Rough figures, taken from calculations and perturbed at random

Calculations on Y on the Hf site beside Ca in place of one Hf atom in monoclinic HfO2 (P21/c) with approximate HSE06 (remark: the host may rearrange around Ca_Hf–Y_Hf(0); the host may rearrange around Ca_Hf–Y_Hf(-1)) yield a transition level above valence band (0/-1) of 1.32 eV.